Estimates for ideal, clean interfaces

Within estimated r²SCAN+rVV10, orthorhombic Ca<sub>3</sub>VN<sub>3</sub>(100) covered by monoclinic HfO<sub>2</sub>(10-1) is found to have a work of separation of 1.45 J/m². Within estimated r²SCAN+rVV10, orthorhombic BaAu<sub>2</sub>P<sub>4</sub>(001) covered by tetragonal VNi<sub>3</sub>(101) (remark: this method failed a lab check: work of separation) is found to have a work of separation of 3.88 J/m². Within estimated r²SCAN+rVV10, rhombohedral SrCN<sub>2</sub>(01-12) covered by rhombohedral CsICl<sub>2</sub>(01-12) is found to have a work of separation of 0.34 J/m². Within estimated r²SCAN+rVV10, cubic LaPb<sub>3</sub>(100) covered by trigonal Ti<sub>3</sub>O(10-10) is found to have a work of separation of 2.51 J/m². Pm-3m Ni3Ge(100) on Fm-3m NaF(100) was studied in estimated r²SCAN+rVV10 (remark: this method failed a lab check: work of separation), where its work of separation equals 0.52 J/m². Within estimated r²SCAN+rVV10, tetragonal TiSb<sub>2</sub>(110) covered by cubic VN(100) is found to have a work of separation of 1.13 J/m². P63/mmc La(0001) on I4/mmm Cs2HgO2(101) was studied in estimated r²SCAN+rVV10 (remark: this method failed a lab check: work of separation), where its work of separation equals 1.48 J/m². orthorhombic Ag<sub>2</sub>O<sub>3</sub>(110) covered by tetragonal Ni<sub>2</sub>B(110) was studied in estimated r²SCAN+rVV10 (remark: this method failed a lab check: work of separation), where its work of separation equals 4.18 J/m². Within estimated r²SCAN+rVV10, trigonal Nd<sub>2</sub>O<sub>2</sub>S(0001) covered by monoclinic TaSe<sub>3</sub>(001) (remark: this method failed a lab check: work of separation) is found to have a work of separation of 0.61 J/m². tetragonal BaSrTi<sub>2</sub>O<sub>6</sub>(110) [perovskite (100)] covered by cubic LiCl(100) was studied in estimated r²SCAN+rVV10, where its work of separation equals 0.52 J/m². cubic Yb(111) covered by bcc W(110) was studied in estimated r²SCAN+rVV10, where its work of separation equals 2.87 J/m². Within estimated r²SCAN+rVV10, rhombohedral YOF(0001) covered by α-MoGe<sub>2</sub>(101) (remark: this method failed a lab check: work of separation) is found to have a work of separation of 0.6 J/m².